# Values estimated by a neural network for materials that may not exist

| Formula | Space group | Method | Remark | Estimated Eg [eV] |
|---|---|---|---|---|
| Ga₂CrTi₁₀C₅ | P4/mmm | ML-DFT-PBEsol | - | 0.00 |
| Rh₄Dy₃La₂ | P2₁/c | ML-DFT-r2SCAN | 4f levels left out | 0.00 |
| In₂Ni₆Sr₃P₄ | Immm | ML-DFT-r2SCAN | - | 0.00 |
| RuScY₂Si₂ | P4̄m2 | ML-DFT-r2SCAN | - | 0.00 |